Estimated by a model fitted to DFT

{"compound": "β-Ga2O3", "system": "gallium interstitial beside carbon substituting for gallium", "method": "ML-HSE06", "binding energy (positive if they attract) (C_Ga(+1) + Ga_i(+1) + e⁻ → C_Ga–Ga_i(+1)) [eV]": 2.96}
{"compound": "diamond cubic Si", "space_group": "Fd-3m", "system": "Mo on Si's site next to interstitial H", "method": "ML-HSE06", "remark": "shallow levels aren't counted", "depth of the +1/0 level below the CBM [eV]": 0.39}
{"compound": "bixbyite In2O3", "system": "one Br atom in place of a host O atom and Mo substituting for In on neighbouring sites", "method": "surrogate HSE06", "remark": "shallow levels aren't counted", "+4/+3 thermodynamic level (from VBM) [eV]": 1.24}
{"compound": "rutile SnO2", "system": "complex of Ca substituting for Sn and Mg on the Sn sublattice at nearest-neighbour separation", "method": "ML-predicted HSE06", "defect-pair binding energy for Ca_Sn(-2) + Mg_Sn(-2) → Ca_Sn–Mg_Sn(-4) [eV]": -1.62}
{"compound": "α-quartz GeO2", "system": "Na on Ge's site next to S on O's site", "method": "estimated HSE06", "remark": "shallow levels aren't counted", "transition level for +1/-1 relative to the VBM [eV]": 2.66}
{"compound": "Si2N2O", "space_group": "Cmc21", "system": "+1 state of the interstitial Mn atom, orthorhombic", "method": "ML-r2SCAN", "migration enthalpy [eV]": 0.37}
{"compound": "rock-salt MgO", "system": "1NN complex of one Ca atom in place of a host Mg atom with interstitial Be", "method": "estimated HSE06", "binding energy (positive if they attract) (between neutral defects) [eV]": 0.29}
{"compound": "m-HfO2", "system": "defect pair of tin on the hafnium site and the vanadium interstitial", "method": "ML-HSE06", "E_bind (energy released on pairing) for (Sn_Hf–vanadium_i) (q = -1) formed from Sn_Hf (q = -1) + vanadium_i (q = 0) [eV]": 1.02}
{"compound": "wurtzite AlN", "system": "nearest-neighbor pair of a Si_Al substitution and a Fe_Al substitution", "method": "surrogate HSE06", "remark": "shallow levels aren't counted", "ε(+1/0) above the valence band maximum [eV]": 2.74}
{"compound": "diamond-cubic Ge", "system": "single Mg atom replacing Ge and H at an interstitial site on neighbouring sites", "method": "estimated HSE06", "fixed-charge binding energy (q = -1) [eV]": 1.1}
{"compound": "InGaZnO4", "space_group": "P2/m", "system": "Ta atom occupying a Ga site next to W replacing a Zn atom, an ordered alloy", "method": "estimated HSE06", "remark": "shallow levels aren't counted", "+4/+3 level relative to the VBM [eV]": 2.14}
{"compound": "bulk hexagonal BN", "system": "N-on-B substitution directly beside a single Ni interstitial", "method": "estimated HSE06", "binding energy, neutral complex from neutral partners [eV]": 2}
{"compound": "InP", "system": "interstitially diffusing Ni in the 0 charge state, zinc-blende", "method": "ML-predicted r2SCAN", "migration barrier [eV]": 0.76}
{"compound": "bixbyite Y2O3", "system": "nearest-neighbour pair of one F atom in place of a host O atom and a single Cl interstitial", "method": "ML-HSE06", "remark": "shallow levels aren't counted", "transition level for +2/+1 relative to the VBM [eV]": 1.72}
{"compound": "HfZrO4", "system": "As in interstitial configuration in the +3 charge state, ordered ferroelectric", "method": "ML-HSE06", "migration energy [eV]": 2.02}
{"compound": "ZnSe", "space_group": "F-43m", "system": "In(i) with charge +1, zinc-blende", "method": "ML-r2SCAN", "migration barrier [eV]": 1}
{"compound": "3C-GaP", "system": "vacant Ga site adjacent to an interstitial C atom", "method": "ML-HSE06", "binding energy (positive if they attract) (between neutral defects) [eV]": 3.38}
{"compound": "TiC", "space_group": "Fm-3m", "system": "Ga_C–V_C pair, rock-salt", "method": "ML-predicted r2SCAN", "migration barrier [eV]": 4.94}
{"compound": "wurtzite GaN", "space_group": "P63mc", "system": "F on N's site next to Hf on Ga's site", "method": "ML-estimated HSE06", "binding energy (positive if they attract) (F_N(0) + Hf_Ga(+1) → F_N–Hf_Ga(+1)) [eV]": 0.52}
{"compound": "monoclinic ZrO2", "system": "-2 state of Ni substituting Zr and migrating via a Zr vacancy", "method": "ML-predicted HSE06", "hopping barrier for long-range diffusion [eV]": 3.16}
{"compound": "α-Al2O3", "system": "Cu_Al-F_O pair", "method": "ML-predicted HSE06", "remark": "shallow levels aren't counted", "location of ε(+1/0) above the valence band edge [eV]": 1.02}
{"compound": "CaF2", "space_group": "No. 225", "system": "migration of the vanadium interstitial, fluorite-type, charge state +1", "method": "ML-estimated HSE06 hybrid DFT", "migration barrier [eV]": 1.56}
{"compound": "SiO2", "space_group": "P3221", "system": "diffusing Sc interstitials, q = +3, α-quartz", "method": "ML-HSE06", "migration barrier [eV]": 0.45}
{"compound": "zircon (ZrSiO4)", "system": "complex of chlorine substituting for oxygen and germanium at a zirconium site", "method": "ML-predicted HSE06", "binding energy (attraction positive) for Cl_O(+1) + Ge_Zr(0) → Cl_O–Ge_Zr(+1) [eV]": 0.88}
{"compound": "rhombohedral LaAlO3", "space_group": "R-3c", "system": "complex of a Mo_La substitution and Mo on the La site", "method": "estimated HSE06", "remark": "shallow levels aren't counted", "-1/-2 thermodynamic level (from VBM) [eV]": 4.43}
{"compound": "zinc-blende boron arsenide", "system": "interstitial vanadium diffusion, neutral", "method": "estimated r2SCAN", "migration barrier [eV]": 2.54}
{"compound": "diamond (C)", "system": "Sb on C's site next to interstitial C", "method": "ML-predicted HSE06", "remark": "shallow levels aren't counted", "0/-1 level, VBM-referenced [eV]": 4.06}
{"compound": "La2O3", "space_group": "P-3m1", "system": "interstitial I atoms carrying total charge +1, hexagonal", "method": "ML-predicted HSE06", "activation energy for migration [eV]": 0.98}
{"compound": "zinc-blende GaAs", "system": "Zn_Ga-O_i pair", "method": "ML-HSE06", "reaction energy gain for Zn_Ga(-1) + O_i(0) → Zn_Ga–O_i(-1) [eV]": 0.03}
{"compound": "4H-SiC", "system": "interstitial vanadium atom adjacent to an arsenic substitutional on silicon", "method": "ML-HSE06", "binding energy of the complex for (As_Si–vanadium_i)^0 formed from As_Si^+1 + vanadium_i^-1 (energy released on pairing) [eV]": 0.85}
{"compound": "Sc2O3", "system": "interstitial Fe atom carrying total charge 0, bixbyite", "method": "estimated r2SCAN", "hopping barrier for long-range diffusion [eV]": 0.92}
{"compound": "wurtzite ZnO", "space_group": "P63mc", "system": "nearest-neighbor pair of an extra, interstitial lithium atom and a F_O substitution", "method": "ML-predicted HSE06", "Fermi-level-dependent binding energy at mid-gap [eV]": -0.54}